Estimates, from a fitted model

# ML-estimated out-of-plane lattice constant [Å]; ML-estimated mean atomic volume [Å³ per atom]; ML-estimated thermal conductivity [W/mK]; ML-estimated melting point [K]
Ce2Cd3Cl (P63/mmc) | 7.42, 26.3, 5.8, 1200
hexagonal Ti1.2652Hf3.7957Ge2.477Al0.462 (P63/mcm, No. 193) | 5.29, 18.37, 7.9, 2100
tetragonal YbMg2Ge2 (I4/mmm, No. 139) | 8.89, 21.7, 5.1, 1400
hexagonal As0.5CoSb0.5 (P63/mmc, No. 194) | 6.20, 15.11, 21.2, 1400
tetragonal CuSbIO2 (I4/mmm, No. 139) | 14.29, 19.72, 1.34, 900
tetragonal TbNi2N2 (I4/mmm, No. 139) | 8.63, 11.10, 21.3, 1900
hexagonal BEuSi (P6/mmm, No. 191) | 5.84, 17.64, 6.0, 1800
YbB4Pd4 (I41/acd) | 7.71, 12.03, 14.5, 1600
tetragonal CaAu4Cd2 (I4/mmm, No. 139) | 6.62, 19.60, 36.5, 1200
Rb2LaNb2BrO7 (P4/mmm) | 16.33, 17.52, 1.30, 1500
rhombohedral K4Cu7Ge2 (R-3m, No. 166) | 21.95, 23.8, 25.0, 870
Li0.95Cu0.05CdAs (P4/nmm) | 6.82, 20.1, 3.04, 1200
tetragonal SrCrTe4O10 (P4/ncc, No. 130) | 12.51, 15.39, 1.22, 1200
Pb2Sc1.41Nb0.59O6 (R3m) | 11.84, 13.78, 1.32, 1600
rhombohedral Nd2CoInO6 (R-3, No. 148) | 11.84, 12.25, 2.75, 2100
trigonal YCu3(OH)6Cl3 (P-3m1, No. 164) | 6.60, 11.79, 2.27, 860